Estimates from a network trained on simulations for materials that may not exist (not simulated directly)

When a film of Sr3Sn2O7 (100) on SrH2 (100) is calculated with ML-r²SCAN+rVV10 with HSE06 band edges, the valence band lineup (Sr3Sn2O7 measured from SrH2) is -1.3 eV.